Surrogate-model predictions

| Formula | Space group | Case | Functional | Remark | Result |
|---|---|---|---|---|---|
| alpha-alumina | R-3c | P(Al)-Y(Al) | ML-hybrid DFT (HSE06) | shallow levels aren't counted | (+2/0) thermodynamic transition level below the conduction band edge 3.33 eV |
| molybdenite (molybdenum disulfide) | P63/mmc | O(S)-S(i) | surrogate hybrid DFT (HSE06) | - | binding energy Eb for EF at the CBM (positive if bound) 0.66 eV |
| silicon (Si) | - | Al(i) migration, singly negative | surrogate hybrid DFT (HSE06) | - | migration barrier 1.08 eV |
| β-Ga2O3 | C2/m | Ti on Ga's site next to interstitial Na | ML-estimated hybrid DFT (HSE06) | - | binding energy Eb for Ti(Ga)• + Na(i)• → (Ti(Ga)–Na(i))•• (positive if bound) -0.35 eV |